{"compound": "Zn5Ga2S8", "space_group": "C2", "method": "ML-DD-RSH-CAM with spin-orbit coupling", "estimated bandgap energy [eV]": 3.87}
{"compound": "a-Zn0.56W0.27Si0.17O1.71", "method": "ML-r²SCAN+rVV10", "remark": "a learned potential made the glass", "energy of formation from the elements [eV/atom]": -2.11}
{"compound": "ScW3C3", "space_group": "No. 221", "method": "ML-DFT (r2SCAN)", "bulk modulus B_0 [GPa]": 313}
{"compound": "RuAl (110)/K-terminated KMgF3 (001) interface", "method": "ML-r²SCAN+rVV10 with HSE06 band edges", "n-type Schottky barrier height [eV]": 4.90}
{"compound": "Mn dissolved in Co (hcp) at 700 K", "method": "ML-DFT (r2SCAN)", "free energy of solute segregation to grain boundaries [eV]": -0.22}
{"compound": "Sc2Cu3Si4Pd5", "space_group": "No. 12", "method": "ML-DFT (r2SCAN)", "E_f [eV/atom]": -0.63}
{"compound": "Pd15As2", "space_group": "No. 71", "system": "(0 0 1) surface plane", "method": "ML-DFT-PBEsol", "E_vac − E_F [eV]": 5.02}
{"compound": "MoTe2 monolayer supported on Mo (100)", "method": "ML-r²SCAN+rVV10 with HSE06 band edges", "remark": "this method failed a lab check", "n-type Schottky barrier height [eV]": 0.68}
{"compound": "K4Cd2Si2Sn", "space_group": "No. 25", "method": "ML-hybrid DFT (HSE06)", "estimated bandgap energy [eV]": 0.18}
{"compound": "cubic YB12 (110)/cubic YP (100) interface", "method": "ML-r²SCAN+rVV10", "remark": "this method failed a lab check", "interfacial work of separation [J/m2]": 1.85}
{"compound": "I4/mmm Ba2ZrO4(001) on P4/nmm LaCuOS(001)", "method": "ML-r²SCAN+rVV10", "remark": "this method failed a lab check", "interfacial work of separation [J/m2]": 1.19}
{"compound": "BiYbF3", "space_group": "No. 221", "method": "ML-DFT (r2SCAN)", "estimated bandgap energy [eV]": 0.00}